* gallium-silicon glass (57 at.% Ga and 43 at.% Si): ML-r2SCAN+D3 (remark: a learned potential made the glass) ΔEf -0.49 eV atom⁻¹
* Ir1 Pt2 Sr5 (I4̄m2): ML-DFT (r2SCAN) E_f -0.52 eV atom⁻¹
* Hf3 N2 Si1(101̄3) surface (P6₃/mmc): an ML model of the study of adsorption in HSE06+D4 (starting from r2SCAN's structures) energy change on hydrogen adsorption using the HSE06 hybrid functional with Grimme's D4 dispersion -1.32 eV
* Ga1 Nb1 Ta2 (P4/mmm): ML-DFT (r2SCAN) bare plasma frequency ωpl 4.08 eV
* N5 Ti6 Zr1 (P4₂): ML-r2SCAN+rVV10 modulus of rigidity (G) 132 GPa
* Ta₂C/c-BN(001) contact: ML-r2SCAN with HSE06 band edges (remark: this method failed a lab check) electron barrier height 2.81 eV
* Sn1 Th3 Zn2 (Cmmm): ML-DFT (r2SCAN) bulk elastic modulus 76 GPa
* YSi/AlSb(001) contact: ML-DFT (r2SCAN) γ_int 0.19 J m⁻²
* Al1 Ca1 La3 S7(112̄1) surface (P6₃): ML-DFT (r2SCAN) γ_surf 0.75 J m⁻²
* HfTaO4 (C2/m): ML-r2SCAN+U and HSE06 εs 16.6
* Si-La-Al-O glass (cation ratio Si:La:Al = 59:27:14): an ML model of a learned potential ρ 3.51 g/cm³
* ordered Hf₀.₅Ti₀.₅Ag₂Rh₂S₆ (C2/m): ML-GW (G0W0 from r2SCAN) predicted band gap Eg 0.99 eV